Machine-learning estimates, not calculations

Q: What does surrogate HSE06 give for the Lu_Hf-O_i pair in m-HfO2?
A: The Fermi-level-dependent binding energy at the conduction band's bottom is -0.13 eV.

Task: estimate the ML-estimated HSE06 result for Zn substituting for Si next to the N interstitial in silicon.
Answer: complex binding energy, Zn_Si(-1) + N_i(0) → Zn_Si–N_i(-1) 1.57 eV